Machine-learning estimates, not calculations

[ML-predicted r2SCAN+rVV10] TiSi2(001) [Fddd]/Nb4N5(100) [I4/m] junction: work of separation = 2.4 J/m²
[ML-predicted r2SCAN+rVV10] Zn(0001) [P6_3/mmc]/ZrB12(110) [Fm-3m] junction: work of separation = 2.3 J/m²
[ML-predicted r2SCAN+rVV10] F-43m GaP(110) on P63/mmc InSe(0001): work of separation = 0.2 J/m²
[ML-predicted r2SCAN+rVV10] Pbcn CaNb2O6(010) on Cmc21 Zn2PN3(100): work of separation = 1.6 J/m²
[ML-predicted r2SCAN+rVV10] CuAl2(101) [I4/mcm]/BaCO3(001) [Pnma] junction (remark: this method failed a lab check: work of separation): work of separation = 0.5 J/m²
[ML-predicted r2SCAN+rVV10] P4/mmm BaNb7O9(001) on Fm-3m TiN(100): work of separation = 2.4 J/m²
[ML-predicted r2SCAN+rVV10] P4/mmm PdHg(101) on P6/mmm BaAg5(0001): work of separation = 2.1 J/m²
[ML-predicted r2SCAN+rVV10] TaAs2(20-1) [C2/m]/NiSi2(111) [Fm-3m] junction: work of separation = 1.7 J/m²
[ML-predicted r2SCAN+rVV10] Pm-3n Nb3Ge(100) on F-43m GaAs(110) (remark: this method failed a lab check: work of separation): work of separation = 2.5 J/m²
[ML-predicted r2SCAN+rVV10] Mg(0001) on TiSi(210) (FeB structure) (remark: this method has passed no lab check, and failed one on pairs that react): work of separation = 1.6 J/m²
[ML-predicted r2SCAN+rVV10] R-3c Fe2O3(0001) on R-3m Bi2Te2S(0001): work of separation = 0.5 J/m²
[ML-predicted r2SCAN+rVV10] ZrS(001) [P4/nmm]/BaTe3(001) [P-42_1m] junction (remark: this method failed a lab check: work of separation): work of separation = 0.5 J/m²